Estimates, from a fitted model

Columns: ML-estimated band gap [eV]; ML-estimated dielectric constant; ML-estimated linear thermal expansion coefficient [×10⁻⁶ K⁻¹]; ML-estimated electronic dielectric constant; ML-estimated θ_D [kelvin]
NaIn3Sb2Se2 | 0.9, 16.5, 13.3, 9.7, 166
Al3Te2Se | 2.0, 10.6, 14.6, 7.5, 216
Al4SiSn4 | 0.79, 30.7, 12.1, 20.8, 288
TlScSeS | 1.2, 30.2, 15.8, 8.2, 221
Na2Pd(IO3)6 | 2.0, 8.9, 27.5, 3.97, 235
Mg4CrS5F | 2.1, 11.7, 13.2, 5.0, 415
KLiCuO2 | 1.8, 8.6, 20.2, 3.50, 354
Gd2MgTiO6 | 4.1, 25.8, 9.5, 4.52, 491
La0.98Ce0.02SbSe2O | 0.9, 57, 14.6, 14.9, 210
Sr2V2(SO5)3 | 2.5, 9.1, 12.6, 3.06, 413
SrTe0.6S0.4 | 3.6, 9.9, 14.5, 5.0, 240
Zn0.9V3Cu0.1AgO9 | 1.8, 10.9, 5.3, 4.46, 349
Sr3W0.4Mo0.6O6 | 3.1, 20.2, 12.4, 4.00, 385
ZrW0.36Mo1.64O8 | 3.2, 13.0, -2.4, 3.71, 351
BaLa1.88ZnBi0.12O5 | 4.2, 28.9, 13.9, 4.42, 362
Sr0.5Ge0.5SiN2 | 3.6, 13.2, 6.0, 4.91, 573
InV2BiO8 | 2.4, 27.3, 8.0, 5.1, 340
Ca2ReCrO6 | 0.32, 20.5, 9.3, 7.1, 534
Sr2VGaO6 | 2.5, 24.7, 10.7, 4.76, 474
Na2Ge3Se3S | 1.9, 16.3, 21.2, 7.3, 209
Pb0.9Sr0.1Se | 0.43, 212, 19.6, 20.0, 174
RbAg5Te3 | 0.61, 15.5, 27.6, 9.6, 136
Be3As2 | 1.3, 13.0, 11.1, 9.3, 495
Hg3Te2BrCl | 2.4, 17.5, 31.8, 6.3, 112
K5As5Se12 | 1.7, 11.3, 32.1, 5.8, 155
Mg0.57Mn0.43SiN2 | 3.9, 9.6, 5.1, 4.32, 763
Ba5CdO6 | 3.6, 27.2, 15.4, 4.08, 279
In8GeSe6 | 0.9, 21.0, 15.9, 11.0, 188
AuAl3P2Te2 | 1.3, 11.8, 7.1, 8.8, 255
Rb0.02Cs0.98GdZnTe3 | 2.1, 12.1, 21.8, 6.5, 145
Bi2S2.4Te0.6 (Pnma) | 0.65, 90, 15.5, 16.9, 181
Rb0.8Tl1.2Nb2P2S11 | 1.9, 13.9, 18.5, 5.8, 205